Approximate values: calculated results with some random noise added.

Next is bixbyite Gd2O3(110)/orthorhombic Sb2S3(100) (remark: 4f levels left out), where approximate r2SCAN+rVV10 with HSE06 band edges puts the Ec(Gd2O3) - Ec(Sb2S3) at 1.5 eV.
Based on approximate HSE06, the interfacial segregation energy relative to bulk In0.5Ga0.5P for a substitutional Be impurity (Ga or In site) at the In0.5Ga0.5P/GaAs(001) interface (1.56×10¹⁴ per cm²) is estimated at -0.31 eV.
Result for F_i at the In0.25Ga0.75N/GaN(0001) heterointerface (2.85×10¹⁴ per cm²), approximate r2SCAN level, partition energy in In0.25Ga0.75N relative to GaN: -0.78 eV.
The solute-vacancy binding energy (positive = attractive) that approximate r2SCAN assigns to vacancy-assisted diffusion of substitutional Ni on Ta sites in Ta (Im-3m, No. 229, bcc) is 0.36 eV.
The entry for Ti3Mn on amorphous Al2O3 (remark: a learned potential made the glass) records the approximate r2SCAN work of separation W_sep without relaxation as about 4.25 J/m².
The table lists the approximate HSE06 association energy for neutral pair from neutral constituents (isolated defects minus complex) for the N_C–C_Si pair in 4H-SiC (P63mc, No. 186) as about 1.27 eV.
